The following values are all machine-learning estimates of the named functional's results, rather than calculations or measurements. Some random noise has been added.

Q: What is the ML-predicted r2SCAN+rVV10 relaxed work of adhesion for the Ag(111)/MoB₂(011̄2) stack with 5.8 atoms of hydrogen per square nanometre between the layers (remark: this method has passed no lab check, and failed one on pairs that react)? A: 1.6 J/m².
Property: work of adhesion (energy per area to part the interface into relaxed surfaces, leaving the impurity where the energy is lower); system: an overlayer of Pt(001) on InTaO₄(010) with boron at 13.1 atoms per nm² at the buried interface (remark: this method failed a lab check: a work of adhesion's change between two substrates); ML-predicted r2SCAN+rVV10 value: 2.36 J/m².
Note on the Mo(110)/NaCl(110) interface after the addition of carbon impurities at 4.6e14 cm⁻² (remark: this method failed a lab check: a work of adhesion's change between two substrates): relaxed separation energy per unit area with ML-predicted r2SCAN+rVV10 is about 0.52 J/m².
We report the ML-predicted r²SCAN work of separation (relaxed separated slabs minus the joined interface, per unit area, with the impurity on its preferred side) for the Mg(0001)/MoB₂(101̄4) boundary decorated with a sheet density of 5.1e14 sulfur atoms per cm² (remark: not checked against measurements) as 0.8 J/m².
If you need the work of adhesion (energy per area to part the interface into relaxed surfaces, leaving the impurity where the energy is lower) for an overlayer of Ir(111) on TiN(110) with 0.50 ML of hydrogen at the buried interface (remark: not checked against measurements), ML-predicted r²SCAN gives about 2.1 J/m².
The short answer is that the ML-predicted r²SCAN work of separation (relaxed, with the impurity staying on whichever surface gives the lower energy) for the AgMg(110)/bixbyite-structured In₂O₃(110) boundary decorated with a sheet density of 3.4e14 sulfur atoms per cm² (remark: not checked against measurements) is 1.9 J/m².
Density functional theory with ML-predicted r2SCAN+rVV10 puts the interfacial work of separation for an interface holding an amount of boron equivalent to 0.80 ML between Ag(001) and PdCoO₂(011̄2) (remark: this method has passed no lab check, and failed one on pairs that react) at 0.83 J/m².
For a film of Pt(001) on SrHfO₃(001) with a sheet density of 9.6e14 oxygen atoms per cm² at the interface (remark: not checked against measurements), we find the ML-predicted r²SCAN separation energy per unit area (after relaxation, impurity kept on the side that minimizes the energy) to be 0.5 J/m².
The ML-predicted r2SCAN+rVV10 functional places the relaxed separation energy per unit area for Al(111) on MoSi₂(001) with fluorine impurities at 1.1e15 cm⁻² between them (remark: this method has passed no lab check, and failed one on pairs that react) at 1.0 J/m².
Within ML-predicted r2SCAN+rVV10, the relaxed work of adhesion for the Al₃Sc(111)/IrO₂(110) interface with 1.7 chlorine atoms per square nanometre (remark: this method has passed no lab check, and failed one on pairs that react) comes to 3.4 J/m².
The ML-predicted r2SCAN+rVV10 value of the relaxed interfacial work of separation for a film of Au(111) on SrMoO₄(001) with 10.3 atoms/nm² of chlorine at the interface (remark: this method failed a lab check: a work of adhesion's change between two substrates) is 0.50 J/m².
As for CuPd(110) in contact with PtCoO₂(011̄2) across an interface containing 1.2e15 atoms/cm² of oxygen (remark: this method has passed no lab check, and failed one on pairs that react), the work of separation with ML-predicted r2SCAN+rVV10 comes out at 2.1 J/m².
In ML-predicted r²SCAN, the work of separation after relaxation associated with MoB₂(101̄4) covered first with sulfur impurities at 1.1e15 cm⁻² and then with Cu(111) (remark: not checked against measurements) is 0.7 J/m².
Next is Mo(110) on Nb₂O₅(111) with 3.0 atoms of oxygen per square nanometre between them (remark: this method failed a lab check: a work of adhesion's change between two substrates), where ML-predicted r2SCAN+rVV10 puts the relaxed separation work (lower of the values for leaving the impurity on the film or on the substrate) at 1.44 J/m².
The ML-predicted r²SCAN functional places the work of separation after relaxation for the Re(0001)/VB(111) boundary decorated with 10.5 carbon atoms per square nanometre (remark: not checked against measurements) at about 4.1 J/m².
Estimated relaxed separation energy per unit area for a film of NiAl(110) on NiSi₂(110) with 7.8 atoms of oxygen per square nanometre at the interface (remark: this method has passed no lab check, and failed one on pairs that react) (ML-predicted r2SCAN+rVV10): about 1.1 J/m².
